Calculated results with some random noise added

## zinc-blende CdTe, W atom at an interstitial site carrying total charge +1, unpaired electrons: 3
approximate r2SCAN results
remark: The search reached its limit of time before it had tried every likely hop, so a lower path is likelier than usual; If the spin changes on the way, to 5 unpaired electrons, the barrier in r2SCAN could be as low as 0.75 eV
migration energy (in all three dimensions): 0.51 eV

## rutile SnO2 (P42/mnm), one Zn atom in place of a host Sn atom next to the Al_Sn substitutional defect
approximate HSE06 results
remark: the host may rearrange around Al_Sn–Zn_Sn(0)
binding energy (positive if they attract) (between neutral defects): 1.18 eV

## diamond-cubic Ge (Fd-3m), 1NN complex of the Sn_Ge substitutional defect with the Sb_Ge substitutional defect
approximate HSE06 results
pair binding energy (Sb_Ge(+1) + Sn_Ge(0) → Sb_Ge–Sn_Ge(+1)): -0.01 eV

## alpha-quartz SiO2 (P3221), Ga substituting for Si
approximate HSE06 results
thermodynamic charge transition level (0/-1) from the valence band: 1.55 eV

## Co (P63/mmc), Sn_Co + V_Co complex, hcp
approximate r2SCAN results
migration enthalpy (in all three dimensions): 0.59 eV

## HfZrO4 (Pc), Al_Zr-Ta_Hf complex, an ordered alloy
approximate HSE06 results
remark: the host may rearrange around Al_Zr–Ta_Hf(+2); the host may rearrange around Al_Zr(+1)
pair binding energy (Al_Zr(+1) + Ta_Hf(+1) → Al_Zr–Ta_Hf(+2)): 0.17 eV

## CuAu-type InGaAs2, complex of a H atom at an interstitial site and a H interstitial, an ordered alloy
approximate HSE06 results
binding energy (positive if they attract) (H_i(+1) + H_i(+1) + 2 e⁻ → H_i–H_i(0)): 1.46 eV

## rutile TiO2, Ga on Ti's site next to Ga on Ti's site
approximate HSE06 results
remark: sensitive to the host's soft mode; Ga_Ti–Ga_Ti can rearrange into a lower defect
charge-neutral pair binding energy: 0.46 eV

## Al2O3, Sb_i(-1), θ-phase
approximate r2SCAN results
migration barrier (along [0 1 0]): 0.68 eV

## orthorhombic Si2N2O, Al on the Si sublattice directly beside the F_O substitutional defect
approximate HSE06 results
thermodynamic charge transition level (0/-2) from the valence band: 4.76 eV

## ZrSiO4, interstitial As atoms, q = +3, zircon-type
approximate r2SCAN results
rate-limiting migration barrier (along [0 0 1]): 1.5 eV

## polar orthorhombic HfO2, Zr_Hf substitutional defect with a vacancy on the O sublattice as its nearest neighbour
approximate HSE06 results
binding energy (positive if they attract) (between neutral defects): -0.05 eV

## monoclinic ZrO2, Ca on Zr's site next to Y on Zr's site
approximate HSE06 results
remark: the host may rearrange around Ca_Zr–Y_Zr(0); the host may rearrange around Ca_Zr(0); the host may rearrange around Y_Zr(+1)
binding energy evaluated at the host's own trapped hole's level: 0.39 eV

## β-Ga2O3, complex of Mg on the Ga site and Zn substituting for Ga
approximate HSE06 results
remark: the host may rearrange around Mg_Ga–Zn_Ga(+1)
transition level above valence band (+1/0): 1.09 eV

## 3C-SiC (F-43m), O on C's site next to P on Si's site
approximate HSE06 results
binding energy for all-neutral constituents: 0.76 eV

## α-GaN, Ge_Ga-V_N complex
approximate HSE06 results
charge-conserving binding energy for Ge_Ga(+1) + v_N(0) → Ge_Ga–v_N(+1): 0.45 eV

## zinc-blende GaAs, complex of O occupying one As site and O occupying one As site at nearest-neighbour separation
approximate HSE06 results
remark: the host may rearrange around O_As–O_As(0)
binding energy (positive if they attract) (between neutral defects): 1.85 eV

## silicon, extra, interstitial C atom next to a C_i interstitial
approximate HSE06 results
binding energy at E_F = the valence band's top: 2.18 eV

## beta-Si3N4, substitutional Mg on the Si site immediately neighbouring substitutional O on the N site
approximate HSE06 results
+1/0 level, VBM-referenced: 0.26 eV

## InP (F-43m), N interstitial in charge state +1, zinc-blende, unpaired electrons: 2
approximate r2SCAN results
remark: If the spin changes on the way, to 0 unpaired electrons, the barrier in r2SCAN could be as low as 1.08 eV; If the spin changes on the way, to 0 unpaired electrons, the barrier in HSE06 could be as low as 1.18 eV
hopping barrier for long-range diffusion (in all three dimensions): 1.24 eV

## hafnon, HfSiO4, O vacancy beside Al in place of one Si atom
approximate HSE06 results
transition level above valence band (-1/-2): 5.82 eV

## bulk 2H-WS2, interstitial Mn [0], unpaired electrons: 3
approximate HSE06 results
remark: In r2SCAN, at the highest saddle, 1.0 electrons are in levels that lie above the host's conduction edge or under 0.15 eV below it, so they may be the host's, and the defect may not hold this charge there
migration barrier (within the (0 0 1) plane): 0.69 eV

## rock-salt MgO, B at a site normally held by Mg as a nearest neighbour of F occupying one O site
approximate HSE06 results
remark: B_Mg–F_O can rearrange into a lower defect
binding energy (positive if they attract) (B_Mg(-1) + F_O(+1) → B_Mg–F_O(0)): 1.56 eV

## wurtzite AlN, O on the N sublattice adjacent to one B atom in place of a host Al atom
approximate HSE06 results
binding energy in the neutral charge state: 1.57 eV

## zinc-blende AlAs (F-43m), C_As-V_As complex
approximate HSE06 results
reaction energy gain for C_As(-1) + v_As(+3) → C_As–v_As(+2): 1.66 eV

## BAs (F-43m), interstitial Ti atom with charge +1, zinc-blende, unpaired electrons: 3
approximate r2SCAN results
remark: If the spin changes on the way, to 1 unpaired electrons, the barrier in r2SCAN could be as low as 2.75 eV; If the spin changes on the way, to 1 unpaired electrons, the barrier in HSE06 could be as low as 2.76 eV
kinetic barrier to long-range diffusion (in all three dimensions): 3.72 eV

## Y3Al5O12 (Ia-3d), interstitial Cl diffusion, garnet, charge -1
approximate r2SCAN results
remark: In r2SCAN a form with the displaced host atom further from the guest, or the host further rearranged, lies up to 0.7 eV below the lowest compact form
hopping barrier for long-range diffusion (along [1 -1 1]): 1.64 eV

## hexagonal La2O3, O atom at an interstitial site beside Hf on the La site
approximate HSE06 results
remark: a level of Hf_La(0) may be missing
neutral-state association energy: 2.74 eV

## zinc-blende ZnS (F-43m), S vacancy as a nearest neighbour of the V_Zn defect
approximate HSE06 results
remark: the host may rearrange around v_S–v_Zn(+2)
+2/0 thermodynamic level (from VBM): 0.23 eV

## cubic BN, +2 state of interstitially diffusing Cr, unpaired electrons: 2
approximate r2SCAN results
migration energy (in all three dimensions): 2.1 eV

## zinc-blende GaP (F-43m), vacancy of Ga next to a vacancy of P
approximate HSE06 results
remark: the host may rearrange around v_Ga–v_P(-4); v_Ga can rearrange into a lower defect; v_P can rearrange into a lower defect
binding energy associated with v_Ga(-3) + v_P(-1) → v_Ga–v_P(-4): 0.34 eV

## rutile GeO2 (P42/mnm), interstitial H next to interstitial H
approximate HSE06 results
remark: at or just beyond a band edge in HSE06
E(+2/0) − E_VBM: 4.38 eV